Estimated by a model fitted to DFT

hexagonal gallium nitride (11-20)/monoclinic yttrium tantalate (001); ML-predicted r2SCAN+rVV10; W$_{sep}$: 2.31 J/m2
niobium(110) in contact with palladium monosilicide (011); ML-predicted r2SCAN+rVV10 (remark: this method has passed no lab check, and failed one on pairs that react); W$_{sep}$: 3.57 J/m2
Fd-3m LaNi2(110) on Pm-3m NdHg(100); ML-predicted r2SCAN+rVV10; W$_{sep}$: 2.76 J/m2
tetragonal Mo$_3$B$_2$(201)/monoclinic SrBiO$_3$(010); ML-predicted r2SCAN+rVV10 (remark: this method failed a lab check: work of separation); W$_{sep}$: 3.22 J/m2
Pm-3m Cu3Au(100) on Im-3m Mo(111); ML-predicted r2SCAN+rVV10; W$_{sep}$: 3.94 J/m2
tetragonal CoGa$_3$(111)/orthorhombic vanadium monoboride (010); ML-predicted r2SCAN+rVV10; W$_{sep}$: 3.69 J/m2
tetragonal tetrapalladium sulfide (100)/cubic rhodium(100); ML-predicted r2SCAN+rVV10; W$_{sep}$: 4.17 J/m2
Pm-3m YPt3(100) on Pna21 ZnGeN2(100); ML-predicted r2SCAN+rVV10 (remark: this method failed a lab check: work of separation); W$_{sep}$: 2.57 J/m2
hexagonal boron nitride (0001)/cubic lead sulfide (111); ML-predicted r2SCAN+rVV10; W$_{sep}$: 0.25 J/m2
trigonal SrMg$_2$As$_2$(10-11)/rhombohedral strontium nitride iodide (0001); ML-predicted r2SCAN+rVV10; W$_{sep}$: 0.22 J/m2
cubic SrTl(110)/monoclinic titanium trisulfide (001); ML-predicted r2SCAN+rVV10 (remark: this method failed a lab check: work of separation); W$_{sep}$: 1.16 J/m2
hexagonal ruthenium(10-10)/orthorhombic strontium zinc oxide (100); ML-predicted r2SCAN+rVV10 (remark: this method failed a lab check: work of separation); W$_{sep}$: 1.59 J/m2
orthorhombic copper zinc silicon sulfide (010)/rhombohedral Sb$_2$TeSe$_2$(0001); ML-predicted r2SCAN+rVV10; W$_{sep}$: 0.3 J/m2
cubic SiGe(110)/rhombohedral calcium stannate (10-14); ML-predicted r2SCAN+rVV10; W$_{sep}$: 2.14 J/m2
Fd-3m YRh2(100) on Fm-3m RbF(100); ML-predicted r2SCAN+rVV10 (remark: this method failed a lab check: work of separation); W$_{sep}$: 0.8 J/m2
trigonal platinum ditelluride (0001)/tetragonal Ba$_2$HfS$_4$(001); ML-predicted r2SCAN+rVV10 (remark: this method failed a lab check: work of separation); W$_{sep}$: 0.39 J/m2